Surrogate-model predictions

An extra H atom between lattice sites adjacent to one Mg atom in place of a host W atom in 2H-WS2 (P63/mmc) was studied in ML-predicted HSE06, where its association energy for Mg_W(-2) + H_i(+1) → Mg_W–H_i(-1) equals 1.68 eV.

Within estimated HSE06, Bi in place of one Si atom beside B substituting for C in 4H-SiC is found to have a fixed-charge binding energy (q = 0) of 1.12 eV.